Machine-learning estimates for materials that may not exist:

ML-r2SCAN gives the (102) surface of Rb2NaBr3 (Pnma) a surface energy σ of 0.2 J m⁻².
ML-r2SCAN predicts that orthorhombic LaPdAl(100) (Pnma, orthorhombic) has a surface energy σ of 1.2 J m⁻².
ML-r2SCAN+rVV10 predicts that tetragonal Rb2HgTe2(101) (I-42d, tetragonal) has a surface energy σ of 0.3 J m⁻².
ML-r2SCAN predicts that triclinic Be15NiO16(101) (P1, triclinic) has a surface energy σ of 1.4 J m⁻².
ML-r2SCAN+rVV10 gives the (011) surface of CsNbTeO6 (Imma) a surface energy σ of 1.2 J m⁻².
ML-r2SCAN gives hexagonal Hf4Al3(11-22) (P6/mmm, hexagonal) a surface energy σ of 2.1 J m⁻².
ML-r2SCAN+rVV10 predicts that the (102) surface of Ba5Zr3Br (P4/ncc) has a surface energy σ of 0.5 J m⁻².
ML-r2SCAN+rVV10 gives orthorhombic GeMoTe2Se2(001) (Pmma, orthorhombic) a surface energy σ of 0.2 J m⁻².
ML-RPBE gives rhombohedral TePd3S(10-17) (R32, rhombohedral) a surface energy σ of 0.3 J m⁻².
ML-r2SCAN+rVV10 gives tetragonal Zn4Se3Cl2(103) (I-4m2, tetragonal) a surface energy σ of 0.5 J m⁻².
ML-r2SCAN predicts that tetragonal Ca2GeS4(101) (I-42d, tetragonal) has a surface energy σ of 0.5 J m⁻².
ML-r2SCAN gives monoclinic HfSeO4(150) (Cc, monoclinic) a surface energy σ of 0.7 J m⁻².